Estimates, from a fitted model

ML-estimated band gap [eV]
Mo2Cu3In2SeO14, 2.52
Mn3NdS3O11, 4.98
BiBTe3, 0.45
SnZnRb2Se4, 2.23
Ca2ClN, 3.05
MgBa2O2 [C2/c], 1.69
ZnV2Pb2O8, 2.77
Ba2NaAg3S5, 1.31
Cu0.02Pb0.98I4, 1.46
Si0.05Ge0.95Te, 0.68
SnVAgSe3, 0.59
ZrC2N2, 3.06
CaMn0.02Fe0.98SeO, 1.83
AlHoBaSe4, 2.81
CsLiSeO4, 5.41
BeZn2P2, 1.57
Bi0.87Y0.13FeO3 [R3c], 2.24
Te0.04PbS0.96, 0.44
Rb6AsClO5, 3.69
Ag3As0.44P0.56S3, 2.13
Cs2SnBr1.9Cl4.1, 3.83
Ag2CdGeS3.2Se0.8, 2.03
Tb0.99Er0.01Cu3Te3, 0.35
In8S1.5Te13.5 [C2/c], 1.00